Predictions of a model fitted to DFT for materials that may not exist.

Crystal  Space group  Theory  Formation energy from the elements [eV atom⁻¹]
orthorhombic Ca3SnAs14Os7Se11  Imma  ML-r2SCAN+rVV10  -0.52
rhombohedral CdTi(BO3)2  R-3  ML-r²SCAN  -2.59
cubic K8PdI6  Pm-3m  ML-r2SCAN+rVV10  -1.33
orthorhombic ZrFe6Au6  Immm  ML-r²SCAN  -0.08